ML estimates (not first-principles results):

ML-r2SCAN and HSE06 gives F2MnSr2Te2 in P-4m2 a maximum longitudinal piezoelectric coefficient e33* of 0.1 C/m2.
ML-r2SCAN+rVV10 predicts that GeHf2N4O14Se in P-1 has a C66 of 22 GPa.